ML estimates for real and hypothetical materials (not simulated directly)

[ML-hybrid DFT (HSE06)] monoclinic Sr8Sb4O17 (#8): estimated band gap = 3.19 eV
[ML-r²SCAN+rVV10] Re(0001)/rock salt-type CaO(001) interface (remark: this method failed a lab check): interface separation energy = 1.00 J/m^2
[ML-DFT (r2SCAN)] amorphous C34N12Si54 (mass density 2.736 g cm⁻³) (remark: a learned potential made the glass): total dielectric constant (electronic + ionic) = 13.1
[ML-r²SCAN+rVV10] Al(100) [Fm-3m] on NiF2(100) [P4_2/mnm] (remark: this method failed a lab check): work of separation per unit area = 1.10 J/m^2
[ML-DFT (r2SCAN)] Ta3Cr on an amorphous HfO2 substrate (remark: a learned potential made the glass; this method failed a lab check): effective metal work function = 3.75 eV
[ML-r²SCAN+rVV10] PdSe2 monolayer supported on Ru(11-20): unrelaxed work of adhesion = 5.27 J/m^2
[ML-r²SCAN with HSE06's shift] amorphous Sb24Se61S15 (at.%) (remark: a learned potential made the glass; this method failed a lab check): estimated optical band gap Eg from the Tauc plot = 1.27 eV
[ML-DFT (r2SCAN)] rhombohedral ScZrCo2 (#160), (11-20)-oriented surface: surface energy σ = 1.88 J/m^2
[ML-r²SCAN+rVV10] monoclinic C16H14WO8 (#15): bulk modulus B0 = 14.2 GPa
[ML-r²SCAN+rVV10] tetragonal Gd2Au2Hg (#127), (110)-oriented surface: vacuum work function = 3.97 eV
[ML-DFT (r2SCAN)] amorphous SiO2–La2O3 (91.3 mol% SiO2, 8.7 mol% La2O3) (remark: a learned potential made the glass): E_form = -3.04 eV/atom
[ML-DFT (r2SCAN)] orthorhombic MgB2C2 (#17), (101)-oriented surface, from the bulk band edges: E_vac − E_VBM = 4.26 eV
[ML-hybrid DFT (HSE06)] tetragonal PuMnTl4O7 (#87): high-frequency dielectric constant = 5.99
[ML-DFT (r2SCAN)] monoclinic InCr5S8 (#12): bulk modulus B0 = 61 GPa
[ML-DFT (r2SCAN)] RhPd2Sn4 (R-3m), neutral Sn vacancy, Sn-rich: energy of formation = 1.79 eV
[ML-r²SCAN+rVV10] In(101)/Pt-terminated delafossite-type PtCoO2(0001) interface (remark: this method failed a lab check): interface separation energy = 4.05 J/m^2
[ML-HSE06+SOC] CdSe/GaAs1−xSbx (x = 0.9375) (substrate: InAs(001)) (remark: this method failed a lab check): CBO (GaAs0.0625Sb0.9375 − CdSe) = 0.59 eV
[an ML model of a dielectric-dependent hybrid+SOC] LaScO3/SrHfxTi1−xO3 (x = 0.25) (substrate: Y0.5Bi0.5Al0.25Sc0.75O3(001)) (remark: this method failed a lab check): CBO (SrHf0.25Ti0.75O3 − LaScO3) = -2.53 eV
[ML-DFT (r2SCAN)] amorphous Al2O3–SnO2 (49.3 mol% Al2O3, 50.7 mol% SnO2) (remark: a learned potential made the glass): total dielectric constant (electronic + ionic) = 11.0
[ML-r²SCAN with hybrid band edges] Si with an amorphous Ti0.7Al0.3O1.59N0.18 overlayer (remark: a learned potential made the glass; this method failed a lab check): CBO (Ti0.7Al0.3O1.59N0.18 − Si) = 0.12 eV
[ML-r²SCAN+rVV10] MgO2H2(0001) [P-3m1] on TeO2(110) [P4_12_12], coincidence cell 2 (remark: this method failed a lab check): work of separation per unit area = 0.46 J/m^2
[ML-DFT (r2SCAN)] Sr10In3GaN7 (Fddd): electron-phonon resistivity at 300 K = 103 μΩ·cm
[ML-DFT (r2SCAN)] tetragonal K5Dy4Si4O16F (#82), temp. 300 K: lattice thermal conductivity κl in the absence of isotopic disorder = 2.53 W/m-K
[ML-DFT (r2SCAN)] tetragonal Sc2Ta3Ir15 (#123): bulk modulus B0 = 310 GPa